MnFe4Cu2Ni3O14 (C2221); ML-r2SCAN+U; shear modulus 76 GPa
junction between InxAl1−xAs (x = 0.5625) and AlAs1−xSbx (x = 0.0625) on a (110) InP substrate; ML-HSE06 + SOC (remark: this method failed a lab check); electron barrier from the first layer into the second 0.3 eV